Surrogate-model predictions

Sc(0001) on Na2O(111) (antifluorite structure) by ML-estimated r²SCAN+rVV10 (remark: this method failed a lab check: a work of adhesion's change between two substrates) -> work of separation 0.6 J/m²
zinc hexafluorostannate (01-12) covered by Ru4Si3(010) by ML-estimated r²SCAN+rVV10 (remark: this method failed a lab check: work of separation) -> work of separation 0.6 J/m²
Cmcm Pd3Te2(010) on I4/mcm Ta2Ni(211) by ML-estimated r²SCAN+rVV10 -> work of separation 4 J/m²
BaCu2Se2(001) covered by niobium(111) by ML-estimated r²SCAN+rVV10 (remark: this method failed a lab check: work of separation) -> work of separation 3.3 J/m²